# Properties predicted by machine learning for known or invented materials

BeCd₃Te₄ (space group P-43m, #215), point defect P_{Be}, at the chemical potential limit most favorable to the defect
functional: ML-r2SCAN+rVV10 with HSE06 band edges
remark: further charges may be stable
formation energy in the -1 charge state with the Fermi level at the valence band maximum: 3.14 eV

GaGeMo₁₈Np₃Se₂₅ (space group R-3m, #166)
functional: ML-vdW-DF3-opt2
cell volume per atom: 20.8 A^3/atom

Ge₂InSc₅ (space group I4/mcm, #140)
functional: ML-r²SCAN
average speed of sound: 3.66 km/s

AsLa₆S₂Se₃ (space group C2/m, #12)
functional: ML-r2SCAN+rVV10
L* value: 45.3

C26H24CoN10O4S4 (space group P-1)
functional: ML-r2SCAN+rVV10
total magnetic moment per atom: 0.044 μB per atom

NiO₄Sm₂ (space group P4₂/ncm, #138)
functional: ML-r2SCAN+U
elastic stiffness C44: 57.7 GPa

BaSrPoZrO6 (space group P21)
functional: ML-HSE
estimated band gap with SOC: 2.75 eV

scandium nitride (100) [Fm-3m] on top of hafnium oxide (100) [Pca2₁]
functional: ML-r2SCAN+rVV10
shortest nearest-neighbor distance across the interface: 2.07 Å

InGaN₂(110) [Pmc2₁] [wurtzite (10-10)] on top of XeIF₇(001) [I4/m]
functional: ML-r2SCAN+rVV10
interfacial dipole: -1.35 eV

NiPt₂Sc₂Ti (space group Ibam, #72)
functional: ML-r²SCAN
ρλ: 18.3 ×10⁻¹⁶ Ω m²

Al₃CrFe₃O₁₅Pb₂Pd (space group P2₁, #4)
functional: ML-r2SCAN+U
Weiss constant θ: -393 K

Bi₂HfP₂₈Zr₄₉ (space group R-3m, #166)
functional: ML-r²SCAN
average speed of sound: 3.75 km/s

Ba4Al6O12Se (space group I-43m)
functional: ML-r²SCAN
maximum thickness-shear electromechanical coupling coefficient k²: 2.7 %

Al₄HfIr₂Rh₃ (space group P2₁3, #198)
functional: ML-r²SCAN
rms electron group velocity at EF: 4.73 ×10⁵ m/s

Ce₃K₄LaS₈ (space group R-3m, #166)
functional: ML-r2SCAN+rVV10 shifted to the HSE06 gap
index of refraction at 589 nm: 2.05

Ca5Co6H20Pd9 (space group C2)
functional: ML-r²SCAN
largest phonon band gap: 649 cm-1